Machine-learning estimates, not calculations

Within ML-r2SCAN+rVV10, Y(0001) on MoN(10−11) (δ-MoN structure) (remark: this method has passed no lab check, and failed one on pairs that react) is found to have a work of separation of 3.55 J/m². Within ML-r2SCAN+rVV10, Fd-3m Ge(110) on Pnma SrSnO3(010) is found to have a work of separation of 1.42 J/m². V2AlC(0001)/ZnTiO3(0001) was studied in ML-r2SCAN+rVV10 (remark: this method failed a lab check: work of separation), where its work of separation equals 3.07 J/m². Within ML-r2SCAN+rVV10, Ac(111)/TiSi2(001) [Fddd] is found to have a work of separation of 2.28 J/m². Cu(100)/ZrRh3(110) was studied in ML-r2SCAN+rVV10, where its work of separation equals 3.46 J/m². Within ML-r2SCAN+rVV10, Bi2Al4O9(010)/BaO(100) is found to have a work of separation of 0.59 J/m². R32 Ni3Se2(10-11) on P63/mmc CaIn2P2(10-10) was studied in ML-r2SCAN+rVV10 (remark: this method failed a lab check: work of separation), where its work of separation equals 0.62 J/m². Within ML-r2SCAN+rVV10, AuSn(10-11)/ScN(100) (remark: this method failed a lab check: work of separation) is found to have a work of separation of 1.15 J/m². NaCl(110)/Bi2GeTe4(0001) was studied in ML-r2SCAN+rVV10, where its work of separation equals 0.24 J/m². Ba5Nb4O15(0001)/NaNO3(10-11) was studied in ML-r2SCAN+rVV10, where its work of separation equals 0.58 J/m². V2GaC(0001)/KAuO2(011) was studied in ML-r2SCAN+rVV10 (remark: this method failed a lab check: work of separation), where its work of separation equals 4.43 J/m². Pm-3m ZrRh3(110) on P21/m V2O5(001) was studied in ML-r2SCAN+rVV10 (remark: this method failed a lab check: work of separation), where its work of separation equals 2.54 J/m². Within ML-r2SCAN+rVV10, Ti2O3(01-12)/LaMg3(110) is found to have a work of separation of 1.67 J/m². Within ML-r2SCAN+rVV10, Ag3Sn(001)/Pt2Ge3(100) is found to have a work of separation of 2 J/m². Within ML-r2SCAN+rVV10, Nb5Se4(110)/AgCd2GaS4(100) (remark: this method failed a lab check: work of separation) is found to have a work of separation of 0.85 J/m². Im-3m V(111) on Fm-3m Cs2PtCl6(100) was studied in ML-r2SCAN+rVV10 (remark: this method failed a lab check: work of separation), where its work of separation equals 0.62 J/m². Fm-3m CdO(100) on P-3m1 CaMg2Bi2(0001) was studied in ML-r2SCAN+rVV10, where its work of separation equals 1.31 J/m². Within ML-r2SCAN+rVV10, Bi4Se3(0001)/RuO2(101) is found to have a work of separation of 0.59 J/m². Ni3Sn4(001)/SrMg2Bi2(0001) was studied in ML-r2SCAN+rVV10 (remark: this method failed a lab check: work of separation), where its work of separation equals 1.01 J/m². Ag(001) on Al-ended LiAlO2(101) (γ-LiAlO2 structure) was studied in ML-r2SCAN+rVV10 (remark: this method failed a lab check: a work of adhesion's change between two substrates), where its work of separation equals 0.89 J/m². Within ML-r2SCAN+rVV10, C2/m Ni3Sn4(001) on Pm-3n V3Si(100) is found to have a work of separation of 2.96 J/m². Ti3AlC(100)/V2B3(111) was studied in ML-r2SCAN+rVV10, where its work of separation equals 3.87 J/m². Within ML-r2SCAN+rVV10, Fd-3m Bi2Ir2O7(110) on Fm-3m Rb2PbCl6(110) (remark: this method failed a lab check: work of separation) is found to have a work of separation of 1.08 J/m². CaF2(110)/CaZn2P2(0001) was studied in ML-r2SCAN+rVV10, where its work of separation equals 0.52 J/m². Y(0001)/MoSi-terminated A15-type Mo3Si(001) was studied in ML-r2SCAN+rVV10 (remark: this method has passed no lab check, and failed one on pairs that react), where its work of separation equals 3.19 J/m². Te2O5(001)/Mg3Sb2(10-11) was studied in ML-r2SCAN+rVV10, where its work of separation equals 1 J/m². Within ML-r2SCAN+rVV10, ZrGe(010)/TbZn(100) is found to have a work of separation of 2.8 J/m². Within ML-r2SCAN+rVV10, Fm-3m TiN(100) on P4/mmm MnPd(001) is found to have a work of separation of 2.35 J/m². Cu(110)/ZrB2(0001) was studied in ML-r2SCAN+rVV10, where its work of separation equals 3.82 J/m². TbAs(100)/LaRh(111) was studied in ML-r2SCAN+rVV10, where its work of separation equals 1.65 J/m². CoSn(0001)/AlB2(10-11) was studied in ML-r2SCAN+rVV10, where its work of separation equals 3.34 J/m². Within ML-r2SCAN+rVV10, SrN6(011)/RbTmS2(10-14) is found to have a work of separation of 0.38 J/m².